Estimated by a model fitted to DFT

InPS4(100) (I-4) on La2O2S(0001) (P-3m1); ML-predicted r2SCAN+rVV10; ideal work of separation (W_sep) 0.28 J m⁻²
Ir2P(100) (Fm-3m) on W2B(211) (I4/mcm); ML-predicted r2SCAN+rVV10; ideal work of separation (W_sep) 5.89 J m⁻²
PdSi(101) (Pnma) on PdTe(10-10) (P6_3/mmc); ML-predicted r2SCAN+rVV10; ideal work of separation (W_sep) 1.22 J m⁻²
TiC(100) (Fm-3m) on ThOTe(001) (P4/nmm); ML-predicted r2SCAN+rVV10 (remark: this method failed a lab check: work of separation); ideal work of separation (W_sep) 0.43 J m⁻²
HoHg(100) (Pm-3m) on Ti3AlC2(0001) (P6_3/mmc); ML-predicted r2SCAN+rVV10; ideal work of separation (W_sep) 3.3 J m⁻²
Hf3Si2(100) (P4/mbm) on RuSb2(010) (Pnnm); ML-predicted r2SCAN+rVV10 (remark: this method failed a lab check: work of separation); ideal work of separation (W_sep) 2.33 J m⁻²
SiS2(010) (Ibam) on CaGeN2(001) (I-42d); ML-predicted r2SCAN+rVV10; ideal work of separation (W_sep) 0.46 J m⁻²
Ti3AlC(110) (Pm-3m) on TaSe3(001) (P2_1/m); ML-predicted r2SCAN+rVV10; ideal work of separation (W_sep) 3.5 J m⁻²
CaI2(0001) (P-3m1) on KErS2(10-14) (R-3m); ML-predicted r2SCAN+rVV10; ideal work of separation (W_sep) 0.22 J m⁻²
SrRuO3(100) (Pnma) on Pd(111) (Fm-3m); ML-predicted r2SCAN+rVV10; ideal work of separation (W_sep) 2.34 J m⁻²
CdTe(100) (F-43m) on GaSe(0001) (P-6m2); ML-predicted r2SCAN+rVV10; ideal work of separation (W_sep) 0.23 J m⁻²
Co(10-11) (P6_3/mmc) on ScAl3(111) (Pm-3m); ML-predicted r2SCAN+rVV10; ideal work of separation (W_sep) 3.62 J m⁻²
K(110) deposited on CaTiO3(100); ML-predicted r2SCAN+rVV10 (remark: this method failed a lab check: a work of adhesion's change between two substrates); separation work 0.71 J m⁻²
Ca(111) deposited on tetragonal zirconia-type ZrO2(101); ML-predicted r2SCAN+rVV10 (remark: this method failed a lab check: a work of adhesion's change between two substrates); separation work 1.07 J m⁻²
TaMoN(001) (P4/nmm) on WSi2(001) (I4/mmm); ML-predicted r2SCAN+rVV10; ideal work of separation (W_sep) 3.55 J m⁻²
Cmcm YGe(001) on P4/nmm PrOBr(001); ML-predicted r2SCAN+rVV10 (remark: this method failed a lab check: work of separation); ideal work of separation (W_sep) 0.41 J m⁻²
Co2MnGa(110) (Fm-3m) on FePd(101) (P4/mmm); ML-predicted r2SCAN+rVV10; ideal work of separation (W_sep) 3.93 J m⁻²
F-43m YPtSb(110) on R-3m KLaTe2(10-14); ML-predicted r2SCAN+rVV10; ideal work of separation (W_sep) 0.77 J m⁻²
Pm-3m LiTl(110) on Pnma PtSi(101); ML-predicted r2SCAN+rVV10; ideal work of separation (W_sep) 2.03 J m⁻²
Co2FeSi(110) (Fm-3m) on Pd7Se4(100) (P2_12_12); ML-predicted r2SCAN+rVV10; ideal work of separation (W_sep) 2.79 J m⁻²
Zr2Se(100) (Pnnm) on TbZn(110) (Pm-3m); ML-predicted r2SCAN+rVV10; ideal work of separation (W_sep) 1.95 J m⁻²
Rh(111) deposited on N-terminated Ti3AlN(001); ML-predicted r2SCAN+rVV10 (remark: this method has passed no lab check, and failed one on pairs that react); separation work 4.5 J m⁻²
Ru(0001) (P6_3/mmc) on Os(10-10) (P6_3/mmc); ML-predicted r2SCAN+rVV10; ideal work of separation (W_sep) 5.65 J m⁻²
V(100) (Im-3m) on Nb3B2(100) (P4/mbm); ML-predicted r2SCAN+rVV10; ideal work of separation (W_sep) 5.13 J m⁻²
Imma BaAg2(112) on I4/mmm Pa(101); ML-predicted r2SCAN+rVV10; ideal work of separation (W_sep) 2.02 J m⁻²
Cs2SnCl6(110) (Fm-3m) on LaAlO3(10-14) (R-3c); ML-predicted r2SCAN+rVV10; ideal work of separation (W_sep) 0.39 J m⁻²
R-3m MoB2(10-11) on Fm-3m NaBr(100); ML-predicted r2SCAN+rVV10 (remark: this method failed a lab check: work of separation); ideal work of separation (W_sep) 0.68 J m⁻²
Ir(100) (Fm-3m) on InTe(111) (Fm-3m); ML-predicted r2SCAN+rVV10; ideal work of separation (W_sep) 2.79 J m⁻²
SrTl(111) (Pm-3m) on Fe3Al2Si4(010) (Cmcm); ML-predicted r2SCAN+rVV10; ideal work of separation (W_sep) 1.93 J m⁻²
Pnma HfSi(001) on C2/c Ta2O5(110); ML-predicted r2SCAN+rVV10 (remark: this method failed a lab check: work of separation); ideal work of separation (W_sep) 1.61 J m⁻²
TaIr3(110) (Pm-3m) on KBr(110) (Fm-3m); ML-predicted r2SCAN+rVV10 (remark: this method failed a lab check: work of separation); ideal work of separation (W_sep) 0.8 J m⁻²
Pm-3m NbIr3(100) on P-3m1 CaCd2As2(0001); ML-predicted r2SCAN+rVV10 (remark: this method failed a lab check: work of separation); ideal work of separation (W_sep) 2.38 J m⁻²